These calculated values have been blurred a little, so none is exact

According to approximate HSE06, the V_C-V_C complex in 4H-SiC has a binding energy of the pair in charge state +3 of 0.12 eV.

According to approximate HSE06, a nearest-neighbor pair of N replacing an O atom and Al substituting for Hf in HfO2 (space group Pca21) (remark: Al_Hf–N_O(+4) has rearranged away from the named sites; the host may rearrange around N_O(+5); N_O(+5) may not be converged) has a reaction energy gain for Al_Hf(-1) + N_O(+5) → Al_Hf–N_O(+4) of 3 eV.

At the approximate HSE06 level, nitrogen at a sulfur site next to a H_i interstitial in bulk 2H-MoS2 shows a binding energy (positive if they attract) (N_S(-1) + H_i(+1) → N_S–H_i(0)) of 2.84 eV.

According to approximate HSE06, one Al atom in place of a host C atom adjacent to the C_i defect in C (space group Fd-3m) has a neutral complex dissociation energy of 3.15 eV.

According to approximate HSE06, C on O's site next to Y on Zr's site in Hf0.5Zr0.5O2 in hafnia's polar orthorhombic form, with Hf and Zr in alternate (001) planes has a fixed-charge binding energy for C_O(+2) + Y_Zr(-1) → C_O–Y_Zr(+1) of 1.05 eV.

According to approximate HSE06, Ca on Ga's site next to interstitial F in wurtzite GaN (remark: Ca_Ga–F_i(+1) can rearrange into a lower defect; Ca_Ga–F_i can rearrange into a lower defect; F_i can rearrange into a lower defect) has a binding energy of the +1 complex of 0.34 eV.

According to approximate HSE06, a nearest-neighbor pair of F on the O site and a F_O substitution in bixbyite Sc2O3 has an energy gain upon F_O(0) + F_O(0) → F_O–F_O(0) of 0.56 eV.

According to approximate HSE06, the first-neighbour pair formed by interstitial O and an extra O atom between lattice sites in monoclinic ZrO2 (space group P21/c) has a binding energy (positive if they attract) (O_i(0) + O_i(+1) → O_i–O_i(+1)) of 0.04 eV.

According to approximate HSE06, a complex of Hf at a site normally held by Ge and the H_i defect at nearest-neighbour separation in quartz-type GeO2 has a binding energy (attraction positive) for Hf_Ge(0) + H_i(+1) → Hf_Ge–H_i(+1) of 0.45 eV.

According to approximate HSE06, a nearest-neighbor pair of an oxygen atom at an interstitial site and substitutional silicon on the gallium sublattice in crystalline InGaZnO4, with Ga and Zn ordered in rows has a binding energy for Si_Ga(+1) + O_i(0) → Si_Ga–O_i(+1) of 0.03 eV.

According to approximate HSE06, a complex of Ag replacing a Zn atom and substitutional In on the Zn sublattice in wurtzite ZnO has a binding energy of the neutral pair of 2.34 eV.

At the approximate HSE06 level, substitutional Ta on the W site immediately neighbouring a single Cl atom replacing Se in 2H-WSe2 (space group P63/mmc) shows a binding energy at E_F = mid-gap of 0.76 eV.

At the approximate HSE06 level, a complex of N at a Si site and a vacant Si site in diamond cubic Si (space group Fd-3m) shows a fixed-charge binding energy (q = +1) of 2.23 eV.

At the approximate HSE06 level, substitutional P on the Ge site adjacent to one In atom in place of a host Ge atom in diamond-cubic Ge shows a binding energy (positive if they attract) (Fermi level at the conduction band's bottom) of 0.57 eV.

At the approximate HSE06 level, a complex of Fe at a Ga site and S replacing an O atom in beta-Ga2O3 (space group C2/m) shows a complex binding energy for total charge -1 of 0.08 eV.

According to approximate HSE06, the O_N-V_B complex in bulk hexagonal BN (remark: v_B(-3) may not be converged; v_B can rearrange into a lower defect) has a binding energy of the pair in charge state -2 of 6.13 eV.

At the approximate HSE06 level, a single N atom replacing O with Hf at a site normally held by La as its nearest neighbour in hexagonal La2O3 shows a complex binding energy for total charge -2 of 0.32 eV.

At the approximate HSE06 level, O occupying one As site next to a vacant Ga site in zinc-blende GaAs (remark: v_Ga can rearrange into a lower defect) shows a reaction energy gain for O_As(+1) + v_Ga(-1) → O_As–v_Ga(0) of 1.65 eV.

At the approximate HSE06 level, a Zr atom occupying an Al site beside substitutional N on the O sublattice in α-Al2O3 (space group R-3c) (remark: N_O–Zr_Al(+4) may not be converged; the host may rearrange around N_O–Zr_Al(+4)) shows a complex binding energy, N_O(+3) + Zr_Al(+1) → N_O–Zr_Al(+4) of -0.49 eV.

According to approximate HSE06, Hf on In's site next to Mo on In's site in bixbyite In2O3 (space group Ia-3) (remark: Hf_In–Mo_In(+4) may not be converged) has a binding energy of the pair in charge state +4 of -0.74 eV.

According to approximate HSE06, a complex of substitutional P on the Si sublattice and a F atom at an interstitial site in α-quartz SiO2 (remark: P_Si–F_i(0) is lower with its parts further apart; F_i can rearrange into a lower defect) has a binding energy (positive if they attract) (P_Si(+1) + F_i(-1) → P_Si–F_i(0)) of 1.25 eV.

At the approximate HSE06 level, substitutional Ca on the Al site with Zn at a site normally held by Al as its nearest neighbour in wurtzite AlN shows a binding energy (positive if they attract) (Ca_Al(0) + Zn_Al(-1) → Ca_Al–Zn_Al(-1)) of 0.67 eV.

According to approximate HSE06, C in place of one As atom paired with a H atom at an interstitial site in zinc-blende AlAs has a binding energy (Fermi level at the valence band's top) of 1.3 eV.

According to approximate HSE06, Al on Mg's site next to Sc on Mg's site in periclase (MgO) has a pair binding energy (Al_Mg(+1) + Sc_Mg(+1) → Al_Mg–Sc_Mg(+2)) of -0.62 eV.